ML-r²SCAN predicts that AuTi2Hf3CN (#38) has a stiffness matrix element C11 of 348 GPa.